Estimates for ideal, clean interfaces

Within ML-predicted r2SCAN+rVV10, cubic Laves phase HfMo$_2$(100) on top of orthorhombic CaTiO$_3$(001) (remark: this method failed a lab check: work of separation) is found to have a work of separation (WoS) of 2.4 J/m2.

Within ML-predicted r2SCAN+rVV10, bcc V(111) on top of orthorhombic Fe$_3$Al$_2$Si$_4$(001) is found to have a work of separation (WoS) of 5.1 J/m2.

6H SiC(0001)B on Fm-3m CaTe(100) was studied in ML-predicted r2SCAN+rVV10, where its work of separation (WoS) equals 1.2 J/m2.

the C-terminated W$_2$C(110)/Ni(001) interface was studied in ML-predicted r2SCAN+rVV10 (remark: this method has passed no lab check, and failed one on pairs that react), where its interfacial cleavage energy equals 3.8 J/m2.